Calculated results with some random noise added

Al2O3 in C2/m, N(O) diffusing via V(O), q = -1, θ-phase by approximate r2SCAN (remark: At the highest saddle the closed shell isn't the lowest electronic state) → long-range migration barrier (along [0 1 0]) 4.95 eV